Estimated by a model fitted to DFT

Sb(0001) on Li3PO4(010) (lithiophosphate structure) / ML-r2SCAN+rVV10 (remark: this method failed a lab check: a work of adhesion's change between two substrates) / work of separation: 0.26 J/m2
interface between Ga (010) and rock salt-structured TiN (110) / ML-r2SCAN+rVV10 (remark: this method has passed no lab check, and failed one on pairs that react) / work of separation: 2.27 J/m2